Surrogate-model predictions

According to surrogate HSE06, the Bi-on-C substitution with the O_i defect as its nearest neighbour in 4H-SiC (remark: shallow levels aren't counted) has a location of ε(+2/+1) above the valence band edge of 0.25 eV.
According to surrogate HSE06, Hf on Ga's site next to interstitial F in β-Ga2O3 (remark: shallow levels aren't counted) has a thermodynamic charge transition level (+1/0) from the valence band of 0.8 eV.
According to ML-predicted HSE06, the nearest-neighbour pair of Li at an interstitial site and the O_As substitutional defect in zinc-blende GaAs (remark: shallow levels aren't counted) has a +2/0 thermodynamic level (from VBM) of 0.46 eV.
At the ML-estimated HSE06 level, a nearest-neighbor pair of a selenium atom occupying an oxygen site and a Ca_Hf substitution in m-HfO2 (remark: shallow levels aren't counted) shows a transition level above valence band (0/-2) of 2.5 eV.
At the ML-estimated HSE06 level, Be substituting for Hf beside a B atom occupying a Si site in hafnon, HfSiO4 (remark: shallow levels aren't counted) shows a 0/-1 level, VBM-referenced of 1.41 eV.
At the ML-estimated HSE06 level, a single Fe interstitial in the first coordination shell of one Si atom in place of a host N atom in wurtzite GaN (remark: shallow levels aren't counted) shows a transition level for +3/+2 relative to the VBM of 0.55 eV.
At the ML-predicted HSE06 level, the Si_B-Cl_i pair in BN (F-43m) (remark: shallow levels aren't counted) shows a ε(+2/+1) − E_V of 2.71 eV.
According to ML-estimated HSE06, Ga on the Al sublattice next to the La-on-Al substitution in theta-Al2O3 (remark: shallow levels aren't counted) has a thermodynamic +1/0 level above the valence band of 0.63 eV.
At the ML-HSE06 level, a copper atom occupying a zirconium site next to iron in place of one zirconium atom in monoclinic ZrO2 (remark: shallow levels aren't counted) shows a +1/0 ionization level above the VBM of 0.74 eV.
At the ML-estimated HSE06 level, a manganese interstitial beside nitrogen in place of one oxygen atom in cubic Y2O3 (remark: shallow levels aren't counted) shows a +3/+2 level relative to the VBM of 1.39 eV.
According to ML-estimated HSE06, an extra, interstitial N atom beside C substituting for N in wurtzite AlN (remark: shallow levels aren't counted) has a 0/-1 level, VBM-referenced of 3.58 eV.
According to surrogate HSE06, P substituting for Si as a nearest neighbour of the Sn-on-Si substitution in β-Si3N4 (remark: shallow levels aren't counted) has a -3/-5 level relative to the VBM of 5.63 eV.
According to ML-estimated HSE06, the Br_O-Sr_Si complex in alpha-quartz SiO2 (remark: shallow levels aren't counted) has a ε(+2/+1) above the valence band maximum of 0.36 eV.
At the estimated HSE06 level, the Ga_C-Si_C complex in C (Fd-3m) (remark: shallow levels aren't counted) shows a +1/0 level relative to the VBM of 2.24 eV.
According to estimated HSE06, P in place of one O atom beside Hf substituting for Si in Si2N2O (Cmc21) (remark: shallow levels aren't counted) has a transition level for +4/+3 relative to the VBM of 0.55 eV.
According to estimated HSE06, the B_Ge-Co_i pair in rutile GeO2 (remark: shallow levels aren't counted) has a (+1/0) level measured from the valence band maximum of 2.98 eV.